Rough figures, taken from calculations and perturbed at random

The 0 state of Cr interstitial in Al2O3 (θ-phase, unpaired electrons: 4) was studied in approximate r2SCAN, where its activation energy for migration (along [0 1 0]) equals 0.39 eV.
Within approximate HSE06, Au on Si's site next to P on Si's site in silicon (remark: at or just beyond a band edge in HSE06) is found to have a -1/-2 thermodynamic level (from VBM) of 1.01 eV.
The As_N-C_Ga complex in wurtzite GaN was studied in approximate HSE06 (remark: As_N–C_Ga(+1) can rearrange into a lower defect; As_N–C_Ga can rearrange into a lower defect), where its neutral binding energy equals 2.41 eV.
C on O's site next to Nb on Zr's site in monoclinic ZrO2 (P21/c) was studied in approximate HSE06, where its binding energy for all-neutral constituents equals 2 eV.
Within approximate HSE06, a nearest-neighbor pair of a Mg atom occupying an Al site and a Li atom occupying an Al site in wurtzite AlN (P63mc) is found to have a transition level above valence band (0/-1) of 0.43 eV.
A complex of B occupying one Si site and a single Sc atom replacing Si at nearest-neighbour separation in 4H-SiC was studied in approximate HSE06, where its reaction energy gain for B_Si(-1) + Sc_Si(0) → B_Si–Sc_Si(-1) equals 0.69 eV.
The Sc_Hf-V_O pair in monoclinic HfO2 (P21/c) was studied in approximate HSE06, where its 0/-1 charge-state transition energy above the VBM equals 4.75 eV.
Within approximate HSE06, Cu on Zn's site next to Na on Zn's site in B4 ZnO (remark: a level of Na_Zn may be missing) is found to have an energy released by the reaction Cu_Zn(+1) + Na_Zn(-1) → Cu_Zn–Na_Zn(0) of 0.86 eV.
A nearest-neighbor pair of N replacing an O atom and Be replacing a Ga atom in β-Ga2O3 was studied in approximate HSE06 (remark: Be_Ga–N_O(+2) has rearranged away from the named sites; the host may rearrange around Be_Ga–N_O(+2); Be_Ga–N_O(+1) is lower with its parts further apart), where its transition level above valence band (+2/+1) equals 1.71 eV.
The Ti-on-Si substitution next to a single H interstitial in beta-Si3N4 (P63/m) was studied in approximate HSE06, where its binding energy (positive if they attract) (Fermi level at the valence band's top) equals -0.12 eV.
A complex of tin at an indium site and a zinc atom occupying an indium site in bixbyite In2O3 (Ia-3) was studied in approximate HSE06, where its energy gain upon Sn_In(+1) + Zn_In(0) → Sn_In–Zn_In(+1) equals -0.19 eV.
C on B's site next to a vacancy of N in h-BN (P63/mmc) was studied in approximate HSE06 (remark: C_B–v_N can rearrange into a lower defect), where its binding energy of the neutral pair equals 2.29 eV.
Within approximate HSE06, the Ga_Si-Zr_Si pair in α-quartz SiO2 is found to have a binding energy (positive if they attract) (Ga_Si(0) + Zr_Si(0) → Ga_Si–Zr_Si(0)) of 0.43 eV.